ML-r2SCAN+rVV10 predicts that the (100) surface of RbEuBr3 (Pnma) (from the bulk band edges) has an electron affinity of 2.42 eV.

ML-r2SCAN shifted to the HSE06 gap predicts that Zn3CaF8 (Cm) has an efficiency of an ideal solar cell 0.5 μm thick by direct absorption of 0.0 %.

ML-r²SCAN predicts that Nd2Pd2SiAs (P-6m2) has an interband ε2 (1.5 eV) of 19.0.

ML-r²SCAN gives InCuCoZr (F-43m) an interband ε2 (1 eV) of 37.5.